{"formula": "orthorhombic Gd2O3", "sg": "No. 56", "case": "Se on the Gd site", "xc": "ML-r2SCAN with HSE06 band edges", "remark": "further charges may be stable", "(+/0) level relative to the valence band maximum [eV]": 2.2}
{"formula": "triclinic Zn12W11SeO48", "sg": "No. 1", "case": "Al on the Zn site", "xc": "ML-DD-RSH-CAM", "remark": "further charges may be stable", "(+/0) level relative to the valence band maximum [eV]": 4.8}
{"formula": "monoclinic Ba2HfO4", "sg": "No. 14", "case": "Ba vacancy defect", "xc": "ML-HSE06", "remark": "further charges may be stable", "(+/0) level relative to the valence band maximum [eV]": 0.8}
{"formula": "monoclinic C3H3CuN2", "sg": "No. 14", "case": "Mo on the N site", "xc": "ML-HSE06", "remark": "further charges may be stable", "(+/0) level relative to the valence band maximum [eV]": 1.0}
{"formula": "Se", "sg": "P3121", "case": "N on Se's site", "xc": "ML-r2SCAN+rVV10 with HSE06 band edges", "remark": "further charges may be stable", "(+/0) level relative to the valence band maximum [eV]": 0.1}
{"formula": "orthorhombic Al2AsP", "sg": "No. 26", "case": "P vacancy defect", "xc": "ML-DD-RSH-CAM", "remark": "further charges may be stable", "(+/0) level relative to the valence band maximum [eV]": 1.6}
{"formula": "Ge3N4", "sg": "Fd-3m", "case": "P on N's site", "xc": "ML-r2SCAN with HSE06 band edges", "remark": "further charges may be stable", "(+/0) level relative to the valence band maximum [eV]": 1.2}
{"formula": "CaMoO4", "sg": "I41/a", "case": "N on O's site", "xc": "ML-r2SCAN with HSE06 band edges", "remark": "further charges may be stable", "(+/0) level relative to the valence band maximum [eV]": 2.0}
{"formula": "monoclinic Cu2HgGeSeS3", "sg": "No. 8", "case": "Sm on the Hg site", "xc": "ML-r2SCAN with HSE06 band edges", "remark": "further charges may be stable; 4f levels left out", "(+/0) level relative to the valence band maximum [eV]": 0.9}
{"formula": "Mg4Te3S", "sg": "Pmm2", "case": "interstitial Te", "xc": "ML-r2SCAN+rVV10 with HSE06 band edges", "remark": "further charges may be stable", "(+/0) level relative to the valence band maximum [eV]": 0.5}
{"formula": "Sr2ScGaS5", "sg": "Cmc21", "case": "Cr on Sc's site", "xc": "ML-r2SCAN with HSE06 band edges", "remark": "further charges may be stable", "(+/0) level relative to the valence band maximum [eV]": 0.7}
{"formula": "orthorhombic SrLaInO4", "sg": "No. 29", "case": "O vacancy defect", "xc": "ML-r2SCAN with HSE06 band edges", "remark": "further charges may be stable", "(+/0) level relative to the valence band maximum [eV]": 2.7}
{"formula": "SiC", "sg": "P3m1", "case": "As on Si's site", "xc": "ML-r2SCAN with HSE06 band edges", "remark": "further charges may be stable", "(+/0) level relative to the valence band maximum [eV]": 2.7}
{"formula": "rhombohedral Y6TeO12", "sg": "No. 148", "case": "N on the O site", "xc": "ML-HSE06", "remark": "further charges may be stable", "(+/0) level relative to the valence band maximum [eV]": 1.2}
{"formula": "rhombohedral CdAlSbSe", "sg": "No. 160", "case": "Al antisite on the Cd site", "xc": "ML-r2SCAN+rVV10 with HSE06 band edges", "remark": "further charges may be stable", "(+/0) level relative to the valence band maximum [eV]": 1.3}
{"formula": "rhombohedral Ga4C3", "sg": "No. 166", "case": "C antisite on the Ga site", "xc": "ML-DD-RSH-CAM", "remark": "further charges may be stable", "(+/0) level relative to the valence band maximum [eV]": 1.7}
{"formula": "orthorhombic Al2Mo3O12", "case": "Pd on the O site", "xc": "ML-HSE06", "remark": "further charges may be stable", "(+/0) level relative to the valence band maximum [eV]": 3.3}
{"formula": "CdZnS2", "sg": "Pmc21", "case": "Mo on Zn's site", "xc": "ML-r2SCAN with HSE06 band edges", "remark": "further charges may be stable", "(+/0) level relative to the valence band maximum [eV]": 1.8}
{"formula": "orthorhombic Ca2GeO4", "sg": "No. 74", "case": "interstitial Ca", "xc": "ML-r2SCAN with HSE06 band edges", "remark": "further charges may be stable", "(+/0) level relative to the valence band maximum [eV]": 4.2}
{"formula": "cubic In7CoSb8", "sg": "No. 216", "case": "Sb antisite on the Co site", "xc": "ML-DD-RSH-CAM", "remark": "further charges may be stable", "(+/0) level relative to the valence band maximum [eV]": 0.5}
{"formula": "CsMg3GeBiSb2", "sg": "C2221", "case": "Bi vacancy", "xc": "ML-HSE06", "remark": "further charges may be stable", "(+/0) level relative to the valence band maximum [eV]": 0.7}
{"formula": "CdZn3Se4", "sg": "P-4m2", "case": "In on Cd's site", "xc": "ML-r2SCAN+rVV10 with HSE06 band edges", "remark": "further charges may be stable", "(+/0) level relative to the valence band maximum [eV]": 2.1}
{"formula": "tetragonal Mg31CrO32", "sg": "No. 123", "case": "O vacancy defect", "xc": "ML-HSE06", "remark": "further charges may be stable", "(+/0) level relative to the valence band maximum [eV]": 1.7}
{"formula": "tetragonal MgZn3CdHg3S8", "sg": "No. 121", "case": "interstitial S", "xc": "ML-r2SCAN+rVV10 with HSE06 band edges", "remark": "further charges may be stable", "(+/0) level relative to the valence band maximum [eV]": 0.6}
{"formula": "monoclinic Ba2MgGa2P4", "sg": "No. 12", "case": "K on the Ba site", "xc": "ML-r2SCAN with HSE06 band edges", "remark": "further charges may be stable", "(+/0) level relative to the valence band maximum [eV]": 0.0}
{"formula": "cubic Mg3HgS4", "sg": "No. 215", "case": "Al on the Mg site", "xc": "ML-DD-RSH-CAM", "remark": "further charges may be stable", "(+/0) level relative to the valence band maximum [eV]": 3.8}
{"formula": "monoclinic Na2V4Sn5PbO23", "sg": "No. 12", "case": "Sr on the Na site", "xc": "ML-HSE06", "remark": "further charges may be stable", "(+/0) level relative to the valence band maximum [eV]": 3.1}
{"formula": "monoclinic Mg5ZnO6", "sg": "No. 12", "case": "Al on the Zn site", "xc": "ML-HSE06", "remark": "further charges may be stable", "(+/0) level relative to the valence band maximum [eV]": 5.6}
{"formula": "orthorhombic Cs3KHf2O6", "sg": "No. 26", "case": "interstitial O", "xc": "ML-HSE06", "remark": "further charges may be stable", "(+/0) level relative to the valence band maximum [eV]": 0.6}
{"formula": "hexagonal Cs2Fe3S4", "sg": "No. 194", "case": "Sc on the Fe site", "xc": "ML-r2SCAN+rVV10 with HSE06 band edges", "remark": "further charges may be stable", "(+/0) level relative to the valence band maximum [eV]": 1.3}
{"formula": "C16H9ClO4", "sg": "P-1", "case": "S on Cl's site", "xc": "ML-HSE06", "remark": "further charges may be stable", "(+/0) level relative to the valence band maximum [eV]": 0.4}
{"formula": "tetragonal CuGa2AsSe2", "sg": "No. 119", "case": "Mo on the Ga site", "xc": "ML-HSE06", "remark": "further charges may be stable", "(+/0) level relative to the valence band maximum [eV]": 0.3}